Properties predicted by machine learning for possibly hypothetical materials (not simulated directly).

We ran ML-r2SCAN on CuNi2Ge8Rh in P6_3/mmc, no. 194 and found that its electrical resistivity at 300 K is 28.3 micro-ohm cm.
When amorphous SiO2/HfO2 with an oxide layer of 75% Ba and 25% Ca is calculated with ML-r2SCAN (remark: a learned potential made the glass; this method failed a lab check; the HfO2 is largely crystalline), the threshold voltage shift ΔV_th is -1.278 V.
When barium yttrium copper selenide (Ba2YCu3Se12) in P-3, no. 147 is calculated with ML-HSE06, the ion-clamped dielectric constant is 7.78.
When CsMgCrCl6 in P312 is calculated with ML-r²SCAN+U+rVV10, the hole effective mass m_h* is 12.1 m0.
We ran ML-r2SCAN on a film of Tl3Sn on a-HfO2 (remark: a learned potential made the glass; this method failed a lab check) and found that its EWF is 3.94 eV.
When Sc2Te3 in P63mc is calculated with ML-r²SCAN+D4, the K_0 is 33.6 GPa.
We ran ML-r²SCAN+rVV10 on melt-quenched amorphous W0.2Te0.34Se0.46 (remark: a learned potential made the glass) and found that its mass density (ρ) is 6.08 g cm⁻³.
We ran ML-r2SCAN on GaRu on amorphous Al2O3 (remark: a learned potential made the glass) and found that its work per unit area to separate the interface without relaxation is 0.84 J m-2.